Crystal; Space group; System; Functional; Remark; Result
ZrMn8InSn6Pt5; Pbam, No. 55; -; ML-DFT-PBEsol; -; room-temperature resistivity 76 μΩ-cm
Zn33As40Sb5Se22 glass (at.%); -; -; ML-DFT-r2SCAN; a learned potential made the glass; static dielectric constant 16.1
NiSc2SiO6; P-1, No. 2; -; ML-DFT-HSE06; -; predicted electronic band gap 4.90 eV
crystalline RuN on amorphous ZrO2 with 7 O/nm² between them; -; -; ML-DFT-r2SCAN; a learned potential made the glass; unrelaxed work of separation 2.93 J/m^2
RbPd3Cd2; Cmcm, No. 63; (041) facet; ML-RPBE; -; DFT (RPBE) adsorption energy for O* 1.06 eV
Cs5TlPb8; R-3m, No. 166; -; ML-DFT-r2SCAN; -; m_e* 0.47 m_0
CaHfO3/BiGa0.25Sc0.75O3 on CaHfO3(001); -; -; an ML model of a dielectric-dependent hybrid + SOC; this method failed a lab check; conduction band lineup (BiGa0.25Sc0.75O3 measured from CaHfO3) -1.94 eV
distrontium silicide (Sr2Si); Pnma, No. 62; interstitial K atom (K_i), in the growth limit that most favours this defect; ML-r²SCAN with HSE06 band edges; further charges may be stable; formation energy ΔE_f with the Fermi level at the center of the bandgap 1.48 eV
Na2Cd3S6; P-4m2, No. 115; -; ML-r²SCAN+rVV10 and PBEsol+U; -; high-frequency dielectric constant 5.58
Bi2OSe2; P4/nmm; -; ML-HSE06+D3; -; formation energy -0.68 eV/atom
Co6Pd9S5; P21/c, No. 14; -; ML-DFT-PBEsol; -; predicted electronic band gap 0.00 eV
In0.625Al0.375As0.5Sb0.5/gallium antimonide heterostructure, coherently strained to (001)-oriented InAs0.5625Sb0.4375; -; -; ML-HSE06 + SOC; this method failed a lab check; valence band lineup (In0.625Al0.375As0.5Sb0.5 measured from GaSb) -0.42 eV